Neural-network predictions for known or invented materials (not simulated directly).

ML-r2SCAN+rVV10 run on Pt(100)/1L-HfSe2 contact finished: unrelaxed work of adhesion = 1.46 J/m^2
ML-r2SCAN+rVV10 run on As(01-12)/1L-Bi2Se3 contact finished: unrelaxed work of adhesion = 0.33 J/m^2
ML-r2SCAN+rVV10 run on W(100)/1L-MoSe2 contact finished: unrelaxed work of adhesion = 2.07 J/m^2
ML-r2SCAN+rVV10 run on Ag(111)/1L-PtS2 contact finished: unrelaxed work of adhesion = 0.89 J/m^2
ML-r2SCAN+rVV10 run on NbSe2/1L-α-In2Se3 (tetrahedral In down) contact finished: unrelaxed work of adhesion = 0.24 J/m^2
ML-r2SCAN+rVV10 run on TiN(100)/1L-PtSe2 contact finished: unrelaxed work of adhesion = 1.02 J/m^2
ML-r2SCAN+rVV10 run on monolayer HfSe2 on IrO2(110) finished: unrelaxed work of adhesion = 0.39 J/m^2
ML-r2SCAN+rVV10 run on Y(10-10)/1L-SnS contact finished: unrelaxed work of adhesion = 4.47 J/m^2
ML-r2SCAN+rVV10 run on monolayer SnS on Ru(10-11) finished: unrelaxed work of adhesion = 3.18 J/m^2
ML-r2SCAN+rVV10 run on monolayer PdSe2 on ZrSiS finished: unrelaxed work of adhesion = 0.28 J/m^2
ML-r2SCAN+rVV10 run on monolayer WSe2 on Ru(11-20) finished: unrelaxed work of adhesion = 1.42 J/m^2
ML-r2SCAN+rVV10 run on Pt(100)/1L-MoSi2N4 contact finished: unrelaxed work of adhesion = 0.58 J/m^2
ML-r2SCAN+rVV10 run on monolayer MoSSe (Se side down) on Ir(100) finished: unrelaxed work of adhesion = 1.59 J/m^2
ML-r2SCAN+rVV10 run on monolayer SnO on PtTe2 finished: unrelaxed work of adhesion = 0.22 J/m^2
ML-r2SCAN+rVV10 run on ZrSiS/1L-MoSe2 contact finished: unrelaxed work of adhesion = 0.30 J/m^2
ML-r2SCAN+rVV10 run on As(01-12)/1L-BiOBr contact finished: unrelaxed work of adhesion = 0.27 J/m^2